Surrogate-model predictions

Q: What does ML-predicted r2SCAN+rVV10 give for SrBi₂Ta₂O₉(100) deposited on SrO₂(001)?
A: The W_sep is 0.6 J/m².

Task: estimate the ML-predicted r2SCAN+rVV10 result for TbAs(100) deposited on SrTiN₂(001) (remark: this method failed a lab check: work of separation).
Answer: W_sep 0.7 J/m²

Q: What does ML-predicted r2SCAN+rVV10 give for I4/mcm Mo5Si3(110) on Pm-3m YbPd(110)?
A: The W_sep is 2.8 J/m².

Q: What does ML-predicted r2SCAN+rVV10 give for Pnma GaO2H(100) on I4/mmm Ba2ZrO4(001)?
A: The W_sep is 0.9 J/m².

Task: estimate the ML-predicted r2SCAN+rVV10 result for TiAl(001) deposited on KNdS₂(0001) (remark: this method failed a lab check: work of separation).
Answer: W_sep 0.5 J/m²

Task: estimate the ML-predicted r2SCAN+rVV10 result for TaRu(101) deposited on Ca(100).
Answer: W_sep 2.2 J/m²

Task: estimate the ML-predicted r2SCAN+rVV10 result for Fm-3m Rh2P(100) on Cmc21 Sr2Nb2O7(010) (remark: this method failed a lab check: work of separation).
Answer: W_sep 1.2 J/m²

Task: estimate the ML-predicted r2SCAN+rVV10 result for Ti₂AlC(0001) deposited on BaPdS₂(110) (remark: this method failed a lab check: work of separation).
Answer: W_sep 3.5 J/m²